Task: estimate the ML-r2SCAN meta-GGA result for Al2RaAs2O7 (space group R32).
Answer: largest thickness coupling k2 0.97 %

Task: estimate the ML-r2SCAN meta-GGA result for Ti5ZnSr3O14 (space group P321).
Answer: largest thickness coupling k2 0.17 %

Q: What does ML-PBEsol+U give for Au6Fe2AlBeF21 (space group P1)?
A: The largest thickness coupling k2 is 1.02 %.

Q: What does ML-r²SCAN+rVV10 and r²SCAN give for Ag3TaTe4 (space group P-43m)?
A: The largest thickness coupling k2 is 0.53 %.